Estimated by a model fitted to DFT

## SnO [P4/nmm], I_O–V_O complex with charge +3, tetragonal
ML-predicted r2SCAN results
diffusion barrier: 1.75 eV

## zinc-blende SiC, B on Si's site next to I on C's site
ML-predicted HSE06 results
binding energy (positive if they attract) (between neutral defects): 3.82 eV

## wurtzite AlN, Be_Al-Te_N complex
surrogate HSE06 results
remark: shallow levels aren't counted
thermodynamic charge transition level (+3/+2) from the valence band: 0.21 eV

## alpha-Al2O3 [R-3c], Sn replacing an Al atom paired with Y substituting for Al
surrogate HSE06 results
binding energy at E_F = mid-gap: 0.12 eV

## monoclinic HfO2 [P21/c], Ba_Hf-La_Hf pair
ML-predicted HSE06 results
remark: shallow levels aren't counted
transition level above valence band (+1/0): 0.48 eV

## zinc-blende InP, first-neighbour pair formed by the C interstitial and a single H interstitial
ML-predicted HSE06 results
fixed-charge binding energy (q = +1): 1.4 eV

## Hf0.5Zr0.5O2 in hafnia's polar orthorhombic form, with Hf and Zr in alternate (001) planes, nearest-neighbor pair of an extra, interstitial Na atom and Zr substituting for O
estimated HSE06 results
E_B (neutral): 1.21 eV

## zinc-blende GaAs [F-43m], Ge_Ga substitution paired with a P_As substitution
surrogate HSE06 results
binding energy (positive if they attract) (between neutral defects): -0.02 eV